| Compound | Symmetry | Case | Theory | Result |
|---|---|---|---|---|
| Pt4Ir4V | I4/mmm | - | ML-r²SCAN | volume-specific absorption cross-section σ_abs/V of a small sphere in H₂O (400–700 nm) 7.1 μm²/μm³ |
| NiGe15(BN2)8N16 | P1 | - | ML-r²SCAN | atomic volume 11 Å³ per atom |
| SrLaSb4Pd3O | P1 | - | ML-r²SCAN | predicted band gap with SOC 0.0 eV |
| Al2Ni3Y | P1 | - | ML-r²SCAN | minimum plasma energy ħω_p 2.3 eV |
| BiYOTe2 | P4/nmm | - | ML-r2SCAN shifted to the HSE06 gap + SOC | ideal solar cell efficiency for a 0.5 μm thick absorber with direct absorption only 10 % |
| Y2ThSi4Ge2Ir3Pd3 | I-4m2 | - | ML-r²SCAN | spin polarization at the Fermi level 7 % |
| BiB3P3Pb | R-3m | - | ML-r2SCAN+rVV10 | phonon free energy at 600 K -62 meV/atom |
| LiZn4P3 | R-3m | - | ML-r2SCAN shifted to the HSE06 gap | Δn(λ → ∞) 0.07 |
| SnAc2O5 | C2/c | - | ML-r2SCAN + SOC | CB spin-splitting coefficient α 0.000 eV Å |
| Zn2CaSiGe2N6 | P-1 | at 300 K | ML-r²SCAN | lattice heat diffusivity 3.8 mm²/s |
| GaZnTa16 | P-6m2 | - | ML-r²SCAN | width of the hyperbolic region 0.00 eV |
| Al2InAs3 | P3m1 | at 300 K | ML-r2SCAN+rVV10 | lattice thermal conductivity at a grain size of 100 nm 11 W/m·K |